Properties predicted by machine learning for possibly hypothetical materials (not first-principles results):

Calculations on SrYGa6 in Pmm2 with ML-DFT (r2SCAN) yield a reflectance (λ = 550 nm) of 62.0 %. Calculations on Au5Rh2Ag12Se5 in C2/m with ML-DFT (r2SCAN) yield a reflectance (λ = 550 nm) of 47.0 %. With ML-DFT (r2SCAN), we obtain for ZnTi2C MAX phase a reflectance (λ = 550 nm) of 38.1 %. With ML-DFT (r2SCAN), we obtain for RhPtIrNi2NbHf2 in Cm a reflectance (λ = 550 nm) of 53.3 %. With ML-DFT (r2SCAN), we obtain for Ti6In2AsPd9Au in P-6m2 a reflectance (λ = 550 nm) of 50.3 %. With ML-DFT (r2SCAN), we obtain for ordered Sc3.5Al1.5N in Cmmm a reflectance (λ = 550 nm) of 51.1 %. Calculations on Ru4CuZr3Hf3 in Pmmm with ML-DFT (r2SCAN) yield a reflectance (λ = 550 nm) of 51.2 %. With ML-r²SCAN+rVV10, we obtain for Tl5Pb2S5 in C2/m a reflectance (λ = 550 nm) of 39.0 %. With ML-DFT (r2SCAN), we obtain for Ag3Cu5Zn20Zr2 in I4/mcm a reflectance (λ = 550 nm) of 60.1 %. With ML-DFT (r2SCAN), we obtain for Sc4Rh3Cu in P4/mmm a reflectance (λ = 550 nm) of 43.3 %. Calculations on Pd8Cu10Cr4Ti in P-1 with ML-DFT (r2SCAN) yield a reflectance (λ = 550 nm) of 59.7 %. Calculations on Hf2BC in Cmcm with ML-DFT (r2SCAN) yield a reflectance (λ = 550 nm) of 44.3 %. With ML-DFT (r2SCAN), we obtain for Zn4Au3Ag in Pmma a reflectance (λ = 550 nm) of 69.3 %. With ML-DFT (r2SCAN), we obtain for ZnAu3Mn in P21/m a reflectance (λ = 550 nm) of 61.2 %. Calculations on V12TeIr2C7 in P1 with ML-DFT (r2SCAN) yield a reflectance (λ = 550 nm) of 56.1 %. Calculations on InCoMn2 in F-43m with ML-DFT (r2SCAN) yield a reflectance (λ = 550 nm) of 50.3 %. Calculations on Sn2InP in I-42d with ML-r²SCAN+rVV10 yield a reflectance (λ = 550 nm) of 41.4 %. Calculations on HgCu9Mg2S24 in R-3 with ML-DFT (r2SCAN) yield a reflectance (λ = 550 nm) of 18.6 %. With ML-DFT (r2SCAN), we obtain for Ti7Co6Sn23 in P-3m1 a reflectance (λ = 550 nm) of 54.9 %. With ML-DFT (r2SCAN), we obtain for Y4In4Te3Pd2Rh3 in I-42m a reflectance (λ = 550 nm) of 44.3 %. With ML-DFT (r2SCAN), we obtain for Pt4Cu9Ga9La2 in P4/mbm a reflectance (λ = 550 nm) of 56.9 %. With ML-DFT (r2SCAN), we obtain for Sc6Mn2CrSi9Ni7 in P63/mmc a reflectance (λ = 550 nm) of 49.4 %. Calculations on Rh2Bi2Cu2NbMnTa2 in I-4m2 with ML-DFT (r2SCAN) yield a reflectance (λ = 550 nm) of 53.3 %. Calculations on Mn2SiB2 in Cmmm with ML-DFT (r2SCAN) yield a reflectance (λ = 550 nm) of 50.0 %.